Estimates for ideal, clean interfaces

hexagonal Ni3N(0001) covered by cubic TiN(100) | ML-r2SCAN+rVV10 | work of separation per unit area 2.69 J/m^2